{"formula": "RbLa2AgS4", "sg": "No. 63", "xc": "ML-r2SCAN", "bulk modulus of elasticity [GPa]": 48}
{"formula": "TiGa2Sc", "sg": "No. 119", "xc": "ML-r2SCAN", "bulk modulus of elasticity [GPa]": 102}
{"formula": "CaMg4Ge3O12", "sg": "Cc", "xc": "ML-r²SCAN+U", "bulk modulus of elasticity [GPa]": 110}
{"formula": "Fe3Ni13MoPt3Au2", "sg": "No. 157", "xc": "ML-r2SCAN", "bulk modulus of elasticity [GPa]": 207}
{"formula": "LiAl4Ag3Pd4F24", "sg": "No. 1", "xc": "ML-r2SCAN", "bulk modulus of elasticity [GPa]": 51}
{"formula": "Ba2Ir4Ga3Mg", "sg": "No. 115", "xc": "ML-r2SCAN", "bulk modulus of elasticity [GPa]": 100}
{"formula": "SnSr6Se8", "sg": "No. 148", "xc": "ML-r²SCAN+rVV10", "bulk modulus of elasticity [GPa]": 44}
{"formula": "ordered Hf2Nb2Si1.5Sn0.5Ni3", "sg": "No. 187", "xc": "ML-r2SCAN", "bulk modulus of elasticity [GPa]": 182}